Calculated results with some random noise added

Within approximate HSE06, a complex of F substituting for O and a missing O atom in anatase TiO2 (I41/amd) is found to have a binding energy (positive if they attract) (Fermi level at the host's own trapped hole's level) of -0.13 eV.

The N interstitial adjacent to the Al_Ga substitutional defect in wurtzite GaN was studied in approximate HSE06, where its transition level above valence band (+1/0) equals 2.16 eV.

Magnesium at a silicon site paired with silicon in place of one carbon atom in 4H-SiC (P63mc) was studied in approximate HSE06, where its pair binding energy at total charge -1 equals 0.76 eV.

Re on W's site next to a vacancy of W in bulk 2H-WSe2 was studied in approximate HSE06 (remark: the donor level of Re_W is probably too deep), where its binding energy when E_F lies at the conduction band's bottom equals 0.94 eV.

The Ca_Al-Hf_Al pair in wurtzite AlN was studied in approximate HSE06, where its equilibrium binding energy at mid-gap equals 0.67 eV.

Se substituting P and migrating via a P vacancy [0] in InP (zinc-blende) was studied in approximate r2SCAN, where its rate-limiting migration barrier (in all three dimensions) equals 2.27 eV.

Within approximate r2SCAN, Zn interstitial in charge state +2 in Al2O3 (θ-phase) is found to have a migration barrier (along [0 1 0]) of 0.15 eV.

Within approximate HSE06, Ag in interstitial configuration, q = +2 in LaAlO3 (rhombohedral, unpaired electrons: 1) is found to have an energy barrier for diffusion (excluding formation) (in all three dimensions) of 1.64 eV.